Neural-network predictions for materials that may not exist (not simulated directly).

Calculations on a-Al0.8Nb0.2O1.7 on top of 4H-SiC with ML-r2SCAN with hybrid band edges (remark: a learned potential made the glass; this method failed a lab check) yield a conduction band offset Ec(Al0.8Nb0.2O1.7) − Ec(4H-SiC) of 0.44 eV.

With ML-r2SCAN with hybrid band edges, we obtain for a-GeO on top of Si3Ge (remark: a learned potential made the glass; this method failed a lab check) a conduction band offset Ec(GeO) − Ec(Si3Ge) of 1.33 eV.

Calculations on a-Nd2Zn2O5 on top of 4H-SiC with ML-r2SCAN with hybrid band edges (remark: a learned potential made the glass; this method failed a lab check; 4f levels left out) yield a conduction band offset Ec(Nd2Zn2O5) − Ec(4H-SiC) of -0.83 eV.

Calculations on a-Hf0.8Al0.2O1.9 on top of InAlAs2 with ML-r2SCAN with hybrid band edges (remark: a learned potential made the glass; this method failed a lab check) yield a conduction band offset Ec(Hf0.8Al0.2O1.9) − Ec(InAlAs2) of 1.93 eV.